Learned estimates of DFT results for real and hypothetical materials (not calculations)

ML-r²SCAN+rVV10 and r²SCAN run on Sr5Te4S in P3m1 finished: total infrared intensity = 2101 km/mol
ML-r²SCAN+rVV10 and r²SCAN run on Be2CaCs3Br3Cl6 in C2/m finished: total infrared intensity = 2847 km/mol
ML-r²SCAN+rVV10 and r²SCAN run on Rb6Be2Te2W3S12 in Pnma finished: total infrared intensity = 3458 km/mol
ML-DFT-r2SCAN run on ScKSe2 in P212121 finished: total infrared intensity = 1282 km/mol
ML-DFT-r2SCAN run on skutterudite IrAs3 finished: total infrared intensity = 791 km/mol
ML-r²SCAN+U and HSE06 run on AlAg2F4 in Pbam finished: total infrared intensity = 2218 km/mol
ML-r²SCAN+rVV10 and r²SCAN run on Si12H24INaTi6 in R-3 finished: total infrared intensity = 17311 km/mol
ML-DFT-r2SCAN run on WFeYO6 in P-31c finished: total infrared intensity = 12036 km/mol
ML-DFT-r2SCAN run on Sm12Ge2S9O16 in P312 finished: total infrared intensity = 23220 km/mol
ML-r²SCAN+rVV10 and r²SCAN run on Ag2SrGeSe4 in P3221 finished: total infrared intensity = 1140 km/mol
ML-DFT-r2SCAN run on AgRb2As in Cmcm finished: total infrared intensity = 369 km/mol
ML-PBEsol+U run on Sr3NiIrO6 in P1 finished: total infrared intensity = 6695 km/mol
ML-r²SCAN+U and HSE06 run on VTlO3 in Pnma finished: total infrared intensity = 4050 km/mol
ML-r²SCAN+U and HSE06 run on Sr2VUO7 in C2 finished: total infrared intensity = 12056 km/mol
ML-r²SCAN+rVV10 and r²SCAN run on InMgLiSe3 in Cm finished: total infrared intensity = 1417 km/mol
ML-r²SCAN and HSE06 run on VNb2AsO10 in P4/n finished: total infrared intensity = 21290 km/mol
ML-DFT-r2SCAN run on MoMgO4 in P2/c finished: total infrared intensity = 6353 km/mol
ML-DFT-r2SCAN run on Rb3H6TeO6F3 in R-3c finished: total infrared intensity = 12349 km/mol
ML-r²SCAN+U and HSE06 run on TlFe3Zn2O8 in R-3m finished: total infrared intensity = 10511 km/mol
ML-DFT-r2SCAN run on Zn3Ti7C2N14 in R-3 finished: total infrared intensity = 48618 km/mol
ML-DFT-r2SCAN run on double perovskite WMgSr2O6 in I4/m finished: total infrared intensity = 9594 km/mol
ML-DFT-r2SCAN run on V4SrK2O12 in P4/nbm finished: total infrared intensity = 14055 km/mol
ML-r²SCAN+U and HSE06 run on V3OF5 in C2/m finished: total infrared intensity = 3652 km/mol
ML-r²SCAN+rVV10 and r²SCAN run on C5H9NO6S in P-1 finished: total infrared intensity = 14347 km/mol